Rough figures, taken from calculations and perturbed at random

approximate HSE06 predicts that one N atom in place of a host O atom directly beside Hf at a site normally held by Al in α-Al2O3 has an energy released by the reaction Hf_Al(0) + N_O(-1) → Hf_Al–N_O(-1) of -0.19 eV.
approximate HSE06 predicts that the Sn_Ga substitutional defect paired with C substituting for N at nearest-neighbour distance in alpha-GaN has a neutral binding energy of 3.08 eV.
approximate HSE06 predicts that the Al_Si-O_i complex in Si-I has a complex binding energy, Al_Si(-1) + O_i(0) + 2 h⁺ → Al_Si–O_i(+1) of 0.45 eV.
approximate HSE06 gives As on Si's site next to P on Si's site in low quartz (SiO2) (remark: the host may rearrange around As_Si–P_Si(0)) a binding energy (attraction positive) for As_Si(-1) + P_Si(+1) → As_Si–P_Si(0) of 1.9 eV.